Approximate values from a learned model for possibly hypothetical materials:

* Cs5KF6 [C2/m]: ML-hybrid DFT (HSE06) predicted band gap 7.38 eV
* TlGaAsP [R3m]: ML-hybrid DFT (HSE06) predicted band gap 0.04 eV
* ThSe2 [P-3m1]: ML-GW (G₀W₀@r²SCAN) predicted band gap 3.35 eV
* Rb₂TaCl₆ [Fm3̄m]: ML-GW (G₀W₀@r²SCAN) predicted band gap 1.83 eV
* Sr₃BrCl₅ [Cmmm]: ML-hybrid DFT (HSE06) predicted band gap 6.20 eV
* BaAs₃P₃Pb₂O₁₅ [P2₁/c]: ML-hybrid DFT (HSE06) predicted band gap 5.44 eV
* KTl₂SbBr₆ [R3]: ML-HSE06 with spin-orbit coupling predicted band gap 3.23 eV
* Gd₇Ag₇Sn₅Pt₇S₂₇ [P2₁2₁2₁]: ML-hybrid DFT (HSE06) predicted band gap 1.28 eV
* Nb₂Tl₄Ag₂PbS₉ [Cmc2₁]: ML-hybrid DFT (HSE06) predicted band gap 2.22 eV
* Ga7Nb3O18 [P-1]: ML-hybrid DFT (HSE06) predicted band gap 4.62 eV
* Rb₂SiO₂(OH)₂·5H₂O [P2₁]: ML-hybrid DFT (HSE06) predicted band gap 6.44 eV
* Ba9Sb2Te6 [P-3m1]: ML-hybrid DFT (HSE06) predicted band gap 1.32 eV
* Na₃Y₃HgO₇ [R3]: ML-hybrid DFT (HSE06) predicted band gap 3.37 eV
* C13H14N4O3S [P-1]: ML-hybrid DFT (HSE06) predicted band gap 3.43 eV
* BaErAgSe3 [Cmcm]: ML-hybrid DFT (HSE06) (remark: 4f levels left out) predicted band gap 2.11 eV
* CaLaCrTiO6 [Cm]: ML-hybrid DFT (HSE06) predicted band gap 3.49 eV
* Rb₂SnSb₂Se₆ [P3̄]: ML-hybrid DFT (HSE06) predicted band gap 1.33 eV
* ZnHf₆N₄ [Cmcm]: ML-hybrid DFT (HSE06) predicted band gap 0.00 eV
* Ga₃Rh₅O₁₂ [P1]: ML-hybrid DFT (HSE06) predicted band gap 2.77 eV
* terbium vanadate (TbVO₄) [P2₁/c]: ML-hybrid DFT (HSE06) (remark: 4f levels left out) predicted band gap 4.95 eV
* Rb₅Gd₆Dy₄Ag₅S₂₀ [Cmcm]: ML-hybrid DFT (HSE06) (remark: 4f levels left out) predicted band gap 2.51 eV
* LiTl₂CeF₆ [P6₃22]: ML-hybrid DFT (HSE06) predicted band gap 3.47 eV
* Ba₂UWO₆ [C2/m]: ML-hybrid DFT (HSE06) predicted band gap 1.14 eV
* MgSc2Sb2S5 [Pmm2]: ML-hybrid DFT (HSE06) predicted band gap 0.00 eV
* BaSrAgBi [F4̄3m]: ML-hybrid DFT (HSE06) predicted band gap 0.30 eV
* RbHI₂ [I4₁/a]: ML-hybrid DFT (HSE06) predicted band gap 4.89 eV
* Sr₃In₂As₄ [C2/m]: ML-hybrid DFT (HSE06) predicted band gap 0.42 eV
* SrCaCoO₄ [I4/m]: ML-hybrid DFT (HSE06) predicted band gap 2.52 eV
* C₁₈H₁₃Br [P1̄]: ML-hybrid DFT (HSE06) predicted band gap 3.30 eV
* Rb₂BaSn₂O₆ [I4/mmm]: ML-DD-r²SCANH with spin-orbit coupling predicted band gap 3.91 eV
* Sr3Y4Cd3Si5 [P-3m1]: ML-hybrid DFT (HSE06) predicted band gap 0.00 eV
* Ga2GeO4 [Fd-3m]: ML-hybrid DFT (HSE06) predicted band gap 3.19 eV